Q: What does ML-r2SCAN+rVV10 give for Ga2PdU5 (Pnma, No. 62)?
A: The predicted energy gap is 0.00 eV.

Task: estimate the ML-r2SCAN+rVV10 result for MgSiS3 (P2_1/m, No. 11).
Answer: predicted energy gap 2.42 eV